Machine-learning estimates, not calculations

Q: What does ML-HSE06 give for one Fe atom in an interstitial position paired with Al substituting for Si at nearest-neighbour distance in quartz (SiO2) [P3221] (remark: shallow levels aren't counted)?
A: The transition level for +1/0 relative to the VBM is 2.97 eV.

Q: What does estimated HSE06 give for Na on Al's site next to Si on Al's site in sapphire (Al2O3) (remark: shallow levels aren't counted)?
A: The +2/+1 charge-state transition energy above the VBM is 0.34 eV.

Q: What does surrogate HSE06 give for one P atom in place of a host Al atom and the K interstitial side by side in wurtzite AlN [P63mc] (remark: shallow levels aren't counted)?
A: The energy of the -1/-3 transition above the valence band top is 5.48 eV.

Q: What does ML-predicted HSE06 give for one Ta atom in place of a host B atom and substitutional Sc on the B site side by side in hexagonal BN (remark: shallow levels aren't counted)?
A: The transition level above valence band (-1/-2) is 5.18 eV.

Task: estimate the ML-predicted HSE06 result for the Fe_Zn-Ga_Zn pair in wurtzite ZnO (remark: shallow levels aren't counted).
Answer: transition level above valence band (+2/+1) 1.32 eV

Q: What does ML-estimated HSE06 give for Y substituting for Hf beside a B_Zr substitution in HfZrO4 [Pc] (an ordered alloy) (remark: shallow levels aren't counted)?
A: The transition level above valence band (+1/0) is 0.68 eV.

Q: What does ML-predicted HSE06 give for the Fe_Ga-Mg_Ga pair in zinc-blende GaAs (remark: shallow levels aren't counted)?
A: The energy of the -1/-2 transition above the valence band top is 0.81 eV.

Q: What does ML-HSE06 give for the N_O-Cr_i pair in ZrSiO4 [I41/amd] (remark: shallow levels aren't counted)?
A: The thermodynamic +4/+3 level above the valence band is 0.42 eV.

Q: What does ML-estimated HSE06 give for the Ag_Zn-Y_Zn complex in zinc-blende ZnS [F-43m] (remark: shallow levels aren't counted)?
A: The transition level above valence band (+1/0) is 0.28 eV.

Task: estimate the ML-predicted HSE06 result for a vanadium interstitial next to gallium-site copper in wurtzite GaN (remark: shallow levels aren't counted).
Answer: E(0/-) - E_VBM 2.99 eV

Task: estimate the estimated HSE06 result for an Ag atom occupying a Be site next to B replacing a Be atom in bromellite (BeO) (remark: shallow levels aren't counted).
Answer: transition level for +1/0 relative to the VBM 1.98 eV

Q: What does ML-predicted HSE06 give for B on Si's site next to H on C's site in 3C-SiC [F-43m] (remark: shallow levels aren't counted)?
A: The position of the +1/0 level above the VBM is 0.29 eV.

Q: What does estimated HSE06 give for a nearest-neighbor pair of substitutional I on the O sublattice and F at an O site in anatase TiO2 (remark: shallow levels aren't counted)?
A: The ε(+6/+4) referenced to the valence band edge is 0.7 eV.

Task: estimate the ML-predicted HSE06 result for a complex of a Ba_Ca substitution and Sc on the Ca site in fluorite CaF2 (remark: shallow levels aren't counted).
Answer: 0/-1 thermodynamic level (from VBM) 8.55 eV

Q: What does estimated HSE06 give for substitutional Ti on the Mo site adjacent to Ti on the Mo sublattice in bulk 2H-MoS2 (remark: shallow levels aren't counted)?
A: The E(-2/-3) − E_VBM is 1.26 eV.

Q: What does surrogate HSE06 give for the In_Hf-Re_Hf complex in monoclinic HfO2 [P21/c] (remark: shallow levels aren't counted)?
A: The transition level above valence band (+1/0) is 2.82 eV.

Task: estimate the surrogate HSE06 result for a complex of interstitial Cr and interstitial Cu in silicon (remark: shallow levels aren't counted).
Answer: +1/0 level, VBM-referenced 1.07 eV

Task: estimate the ML-estimated HSE06 result for Be on Sc's site next to interstitial Cu in C-type Sc2O3 (remark: shallow levels aren't counted).
Answer: ε(0/-2) − E_V 5.25 eV

Q: What does estimated HSE06 give for an O_Zr substitution next to a Ti atom occupying a Zr site in monoclinic ZrO2 (remark: shallow levels aren't counted)?
A: The +1/0 level, VBM-referenced is 1.48 eV.

Q: What does estimated HSE06 give for a vacancy on the O sublattice adjacent to the P-on-In substitution in InGaZnO4 [P2/m] (an ordered alloy) (remark: shallow levels aren't counted)?
A: The transition level above valence band (+2/0) is 2.81 eV.

Task: estimate the ML-estimated HSE06 result for Sr on In's site next to Zn on In's site in bixbyite In2O3 (remark: shallow levels aren't counted).
Answer: transition level above valence band (+1/0) 0.59 eV

Q: What does estimated HSE06 give for Si on Ce's site next to interstitial Li in fluorite CeO2 (remark: shallow levels aren't counted)?
A: The ε(+2/+1) above the valence band maximum is 0.73 eV.

Task: estimate the ML-estimated HSE06 result for substitutional Na on the In sublattice next to Sc in place of one In atom in zinc-blende InP (remark: shallow levels aren't counted).
Answer: energy of the 0/-1 transition above the valence band top 0.21 eV

Q: What does ML-predicted HSE06 give for the Ag_Ge-O_i complex in zinc-blende SiGe [F-43m] (an ordered alloy) (remark: shallow levels aren't counted)?
A: The 0/-1 ionization level above the VBM is 0.44 eV.

Q: What does ML-estimated HSE06 give for a Cl_i interstitial paired with interstitial F in zinc-blende GaP (remark: shallow levels aren't counted)?
A: The 0/-1 ionization level above the VBM is 1.58 eV.

Task: estimate the ML-HSE06 result for the first-neighbour pair formed by an empty Ge lattice site and the Fe_i defect in germanium (remark: shallow levels aren't counted).
Answer: -1/-2 thermodynamic level (from VBM) 0.51 eV

Task: estimate the ML-estimated HSE06 result for the nearest-neighbour pair of interstitial Cr and the N_C substitutional defect in diamond (remark: shallow levels aren't counted).
Answer: +1/0 ionization level above the VBM 3.59 eV

Task: estimate the ML-estimated HSE06 result for Ca in place of one Si atom paired with a Li atom at an interstitial site in β-Si3N4 [P63/m] (remark: shallow levels aren't counted).
Answer: location of ε(-1/-3) above the valence band edge 5.77 eV

Q: What does ML-estimated HSE06 give for C on O's site next to Sb on Sn's site in rutile SnO2 (remark: shallow levels aren't counted)?
A: The +5/+3 charge-state transition energy above the VBM is 1.23 eV.

Task: estimate the ML-predicted HSE06 result for a C atom occupying an O site next to substitutional Mo on the La sublattice in rhombohedral LaAlO3 (remark: shallow levels aren't counted).
Answer: thermodynamic charge transition level (+1/0) from the valence band 2.96 eV

Q: What does ML-predicted HSE06 give for the S_O-Cu_i complex in beta-Ga2O3 (remark: shallow levels aren't counted)?
A: The +1/-1 charge-state transition energy above the VBM is 4.13 eV.

Task: estimate the ML-predicted HSE06 result for Nb on Sn's site next to interstitial Cl in litharge-type SnO (remark: shallow levels aren't counted).
Answer: transition level above valence band (+2/0) 0.2 eV